# ML estimates for possibly hypothetical materials

Al7ZrV7O28(CO4) [Fmm2], (010) surface | ML-DFT (r2SCAN) | surface energy γ: 0.8 J m⁻²
SnO2(101) (rutile structure)/Al3Sc(111) interface | ML-r2SCAN+rVV10 with HSE06 band edges | barrier height Φ_Bn: -0.4 eV
La18.6Ti9.1Si8.7O63.6 glass | ML-r2SCAN+rVV10 (remark: a learned potential made the glass) | formation energy relative to the pure elements: -3.5 eV atom⁻¹
4H-SiC–a-Si0.6Zn0.4O1.6 interface | ML-r2SCAN with hybrid band edges (remark: a learned potential made the glass; this method failed a lab check) | electron barrier height: 1.0 eV